| Compound | Space group | Method | Predicted band gap [eV] |
|---|---|---|---|
| LaVMoP3O12 | R3c | ML-HSE06 | 2.8 |
| Ca2Ag2SiTe | Pmc21 | ML-HSE06 | 0.1 |